These calculated values have been blurred a little, so none is exact.

The approximate r2SCAN prediction for the vacancy–solute binding energy (positive values indicate attraction) of Mo migration by the vacancy mechanism in W (Im-3m, bcc, on W's site, paired with a vacancy of W) is 0.0 eV.
For a system consisting of N on O's site in HfSiO4 (I41/amd), the approximate r2SCAN (0/-) acceptor level above the valence band is about 1.95 eV.
Using approximate HSE06, we find that the (+/0) donor level above the valence band for a zinc-site vacancy (V_Zn) in cubic zinc monosulfide (remark: the host may rearrange around v_Zn(+1)) is -0.04 eV.
For an oxygen-site vacancy complexed with a fluorine-for-oxygen substitution (V_O–F_O) in hafnium(IV) oxide (Pca21, #29), the approximate HSE06 metastable (2-/3-) triple acceptor level below the conduction band is about 0.94 eV.
For reference, the approximate HSE06 complex binding energy (neutral defects, positive means attraction) for C on O's site next to Ga on Zr's site in monoclinic ZrO2 (P21/c) is 4.3 eV.
For a zirconium-for-yttrium substitution complexed with an aluminum-for-yttrium substitution (Zr_Y–Al_Y) in cubic yttrium sesquioxide, we find the approximate PBE0 complex binding energy ((Al_Y–Zr_Y)⁰ formed from Al_Y⁰ + Zr_Y⁰, positive means attraction) to be about -0.02 eV.
Approximate HSE06 puts the metastable (-/2-) double acceptor level below the conduction band for a phosphorus-for-tellurium substitution complexed with a phosphorus-for-tellurium substitution (P_Te–P_Te) in cubic zinc telluride (remark: a level of P_Te–P_Te(-1) may be missing; a lower state of P_Te–P_Te(-1) may be missing) at 1.87 eV.
With the approximate r2SCAN functional, the ΔG_seg at grain boundaries for Au dissolved in Al at 750 K works out to -0.51 eV.
The approximate HSE06 data give the complex binding energy (neutral defects, positive means attraction) for Ge on Al's site next to interstitial N in wurtzite AlN (P63mc) as 3.1 eV.
For the ΔEv (In0.625Al0.375P relative to AlAs0.625P0.375) for the InxAl1−xP (x = 0.625)/AlAs1−xPx (x = 0.375) interface (substrate: GaAs(001)), the approximate HSE06+SOC value is 0.2 eV.
